{"formula": "HoNi2Ge2", "sg": "I4/mmm", "case": "(001) surface", "xc": "ML-r²SCAN", "surface energy γ [J m-2]": 1.54}
{"formula": "Sc₂SnAs (110)", "sg": "I4₁/amd, No. 141", "xc": "ML-r²SCAN", "surface energy γ [J m-2]": 0.78}
{"formula": "Mg₁₀Zr₂Zn₅Rh₄ (111)", "sg": "Pmm2, No. 25", "xc": "ML-r²SCAN", "surface energy γ [J m-2]": 1.21}
{"formula": "Y₂MnRhO (100)", "sg": "P4/mmm, No. 123", "xc": "ML-r²SCAN", "surface energy γ [J m-2]": 1.27}
{"formula": "MoFe₃Ti₆Ge₂ (213̄1)", "sg": "R3̄m, No. 166", "xc": "ML-r²SCAN", "surface energy γ [J m-2]": 2.20}
{"formula": "Th₆Nb₇ (101̄4)", "sg": "R3̄m, No. 166", "xc": "ML-r2SCAN+rVV10", "surface energy γ [J m-2]": 1.70}
{"formula": "Nb₂Co₃In (101̄0)", "sg": "P6₃/mmc, No. 194", "xc": "ML-r²SCAN", "surface energy γ [J m-2]": 2.03}
{"formula": "YPd₆Cu₆ (101)", "sg": "Immm, No. 71", "xc": "ML-r²SCAN", "surface energy γ [J m-2]": 1.57}
{"formula": "Sc₂Te (110)", "sg": "P4/nmm, No. 129", "xc": "ML-r²SCAN", "surface energy γ [J m-2]": 0.79}
{"formula": "Li2Mg3Si2", "sg": "R-3m", "case": "(0001) surface", "xc": "ML-r²SCAN", "surface energy γ [J m-2]": 0.54}
{"formula": "BaY2S4", "sg": "Pnma", "case": "(111) surface", "xc": "ML-r²SCAN", "surface energy γ [J m-2]": 0.78}
{"formula": "Y₁₂LaCo₅ (100)", "sg": "Immm, No. 71", "xc": "ML-r²SCAN", "surface energy γ [J m-2]": 1.01}